Estimates for ideal, clean interfaces

K(110) coating on LaInO<sub>3</sub>(001) | surrogate r2SCAN+rVV10 (remark: this method failed a lab check: a work of adhesion's change between two substrates) | work of separation W<sub>sep</sub> 1.04 J m⁻²
Ti<sub>2</sub>O(10-10) on Te<sub>2</sub>SO<sub>7</sub>(010) | surrogate r2SCAN+rVV10 (remark: this method failed a lab check: work of separation) | work of separation W<sub>sep</sub> 1.4 J m⁻²